- sodium chloride (100) (Fm-3m)/silicon(110) (Fd-3m) stack, fit 2: ML-r2SCAN+rVV10 interfacial dipole shift -1.44 eV
- Sr2Si3O8 [P21/c]: ML-r2SCAN meta-GGA average phonon frequency 465 cm⁻¹
- CrIr₂Zn [I4/mmm, #139]: ML-r2SCAN meta-GGA total DOS at the Fermi energy calculated with SOC 0.423 per eV per atom
- NdLu3Ti4O14 [R32]: ML-r2SCAN meta-GGA stiffness coefficient c11 346 GPa
- Ag₂As₂H₂O₁₃Sr₃ [P3, #143]: ML-r2SCAN with spin–orbit coupling α (VB spin splitting) 0.0829 eV Å
- La₇MoO₃₀Pb₇Ti₇ [P-4, #81]: ML-r2SCAN+U max. atomic-sphere spin moment m_s 1.76 μB
- CuGaLa [P-6m2, #187]: ML-r2SCAN meta-GGA absorption cross section per particle volume (C_abs/V) for a small sphere immersed in water, 400 to 700 nm 22.3 μm²/μm³
- F22H38Cl2O8P2Pt [P-1]: ML-r2SCAN+rVV10 predicted band gap with SOC 3.48 eV